Output of a DFT surrogate for materials that may not exist

[ML-RPBE] rhombohedral Sr11Zr3CrO19(10-14) (R-3, no. 148): RPBE adsorption energy of N = 1.50 eV
[ML-RPBE] Zr5V5Ir3Pt2 (Amm2), (001) surface: RPBE adsorption energy of O = -2.56 eV
[an ML model of the study of adsorption in HSE06+D4 (starting from r2SCAN's structures)] triclinic InZr2TaO8(011) (P-1, no. 2): H* adsorption energy ΔE_ads (hybrid DFT, HSE06+D4) = 0.30 eV
[ML-RPBE] orthorhombic TaNiLa(101) (Pnma, no. 62): RPBE adsorption energy of H = -0.76 eV